These calculated values have been blurred a little, so none is exact.

This section concerns interstitial O at the Ge/Si(111) interface (1.95×10¹⁴/cm²), whose ΔE (main interface site → interstitial site in Ge interior) in approximate DFT-HSE06 is about 1.41 eV.
The approximate DFT-HSE06 data give the ΔE (substituting for Ga in bulk GaAs, relative to the main interface site) for interfacial Ge occupying Al or Ga lattice sites in the Al0.25Ga0.75As/GaAs(001) heterostructure (1.56×10¹⁴/cm²) as about 0.02 eV.
The short answer is that the approximate DFT-HSE06 relative energy E_rel at the gallium site in the 4th atomic plane of GaAs (main interface site as reference) for interfacial Be occupying Al or Ga lattice sites in the AlAs/GaAs(001) heterostructure (1.56×10¹⁴/cm²) is -0.06 eV.
Note that the approximate DFT-HSE06 ΔE (substituting for Si in Si0.5Ge0.5 atomic layer 2, relative to the main interface site) for In in place of Ge or Si at the interface of Si0.5Ge0.5 on Si(001) (1.69×10¹⁴ per cm²) (remark: the alloy is an ordered stand-in) is 0.0 eV.
Evaluating the energy with respect to the main interfacial site when replacing arsenic in the first atomic layer of GaAs for Bi in place of As at the interface of Al0.5Ga0.5As on GaAs(001) (1.56×10¹⁴ per cm²) with approximate DFT-HSE06 gives 0.09 eV.
The predicted energy at the substitutional site in the sixth Ge atomic layer relative to the main interface site for Si0.5Ge0.5 on Ge(001) with a substitutional Bi impurity (Ge or Si site) at the interface (1.55×10¹⁴/cm²) (remark: the alloy is an ordered stand-in), using approximate DFT-r2SCAN, is 0.09 eV.
The table lists the approximate DFT-HSE06 ΔE (substituting for In in bulk InP, relative to the main interface site) for Sc in place of Al or In at the interface of In0.5Al0.5As on InP(001) (1.43×10¹⁴ per cm²) as about 0.0 eV.
The predicted substitutional impurity energy in the seventh atomic plane of silicon, referenced to the principal interface site for Sb_Si at the GaP/Si(001) heterointerface (1.69×10¹⁴/cm²), using approximate DFT-r2SCAN, is 0.03 eV.
The short answer is that the approximate DFT-r2SCAN ΔE (substituting for Ga in Al0.25Ga0.75N atomic layer 2, relative to the main interface site) for interfacial Mg occupying Al or Ga lattice sites in the Al0.25Ga0.75N/GaN(0001) heterostructure (2.85×10¹⁴/cm²) is 0.02 eV.
We report the approximate DFT-r2SCAN energy with respect to the main interfacial site when replacing indium in the first atomic layer of InP for interfacial B occupying Al or In lattice sites in the In0.5Al0.5As/InP(001) heterostructure (1.43×10¹⁴/cm²) as 0.08 eV.
Modelling interfacial Se occupying As or P lattice sites in the In0.5Al0.5As/InP(001) heterostructure (1.43×10¹⁴/cm²) with approximate DFT-HSE06, one finds that the ΔE (substituting for As in bulk In0.5Al0.5As, relative to the main interface site) is 0.07 eV.
